# A fitted model's guesses (not calculations)

Ti4MgCu3 (space group P4/mmm); ML-DFT (r2SCAN); plasma frequency 3.22 eV
ErFeB4 (space group Pbam); ML-DFT (r2SCAN); plasma frequency 2.15 eV
Mg3OB (space group P-62m); ML-DFT (r2SCAN); plasma frequency 4.28 eV
Sr3RhSn3 (space group Imm2); ML-DFT (r2SCAN); plasma frequency 2.58 eV